Q: What does ML-r2SCAN give for CdU2O7 in I41/amd?
A: The shear modulus of elasticity is 35.3 GPa.